| Compound | Space group | Method | Total (electronic + ionic) dielectric constant |
|---|---|---|---|
| monoclinic Ra2SrMoO6 | #14 | ML-r2SCANh | 30.2 |
| monoclinic LiBe3O2(BO3) | #4 | ML-DFT (r2SCAN) | 6.51 |
| monoclinic BaZn(SeO3)2 | #4 | ML-r2SCAN and HSE06 | 8.2 |
| monoclinic PO(AsO4) | #9 | ML-DFT (r2SCAN) | 7.2 |
| Gd3ONS2 | C2/m | ML-DFT (r2SCAN) | 15.8 |
| spinel MnGa2O4 | - | ML-r2SCAN and HSE06 | 10.6 |
| triclinic LiH3As2O7 | #2 | ML-DFT (r2SCAN) | 5.98 |
| Sr7Ti(BO3)6 | R-3 | ML-DFT (r2SCAN) | 12.1 |
| Y3Bi3O10 | P1 | ML-r2SCAN+U and PBEsol+U | 25.6 |
| monoclinic SnO(NbO4) | #9 | ML-r2SCAN+U and HSE06 | 17.4 |
| Ca2Cu2Te3 | Pm | ML-DFT (r2SCAN) | 14.9 |
| tetragonal CaLaGaO4 | #107 | ML-DFT (r2SCAN) | 32.3 |
| rhombohedral Rb3Sc6O10Br | #160 | ML-DFT (r2SCAN) | 16.0 |
| tetragonal La3Ga3Sn2O11 | #99 | ML-DFT (r2SCAN) | 32.2 |
| monoclinic CdAlF5 | #15 | ML-DFT (r2SCAN) | 6.55 |
| trigonal KTlF4 | #144 | ML-DFT (r2SCAN) | 9.2 |
| trigonal BiNi2AlO6 | #165 | ML-r2SCAN+U and HSE06 | 11.5 |
| cubic ThOs4P12 | #204 | ML-DFT (r2SCAN) | 38.7 |
| CdAlSbTe | Pca21 | ML-HSEsol | 10.7 |
| orthorhombic Cs2Te2 | #55 | ML-HSEsol | 8.4 |
| WMoSeS3 | P-6m2 | ML-DFT (r2SCAN) | 11.5 |
| Co2V2O5(SO3)2 | P21/m | ML-r2SCAN+U and HSE06 | 8.7 |
| monoclinic SrZnAl2S5 | #14 | ML-r2SCAN and HSE06 | 9.8 |
| monoclinic Fe2Pt2O7 | #12 | ML-r2SCAN+U and HSE06 | 14.3 |
| orthorhombic LaGaO3 | #74 | ML-DFT (r2SCAN) | 30.3 |
| ZnPb2F6 | P21/c | ML-DFT (r2SCAN) | 13.7 |
| monoclinic CaCo(SO4)2 | #12 | ML-r2SCAN+U and HSE06 | 8.0 |
| triclinic Sr(OH)Br | #2 | ML-DFT (r2SCAN) | 7.0 |
| triclinic Ag2SiTe2S | #1 | ML-r2SCAN and r2SCAN+rVV10 | 11.6 |
| monoclinic USb2O6 | #14 | ML-DFT (r2SCAN) | 15.9 |
| triclinic LiMgScTeO6 | #1 | ML-DFT (r2SCAN) | 13.2 |
| orthorhombic LiMgSbO4 | #62 | ML-DFT (r2SCAN) | 11.1 |